Surrogate-model predictions

a film of Ta₂C (011̄1) on CuGaSe₂ (101) was studied in surrogate r²SCAN+rVV10 (remark: this method failed a lab check: work of separation), where its work of separation equals 1.85 J/m².

Within surrogate r²SCAN+rVV10, a film of ThRh₃ (110) on Sr₂Nb₂O₇ (010) (remark: this method failed a lab check: work of separation) is found to have a work of separation of 1.52 J/m².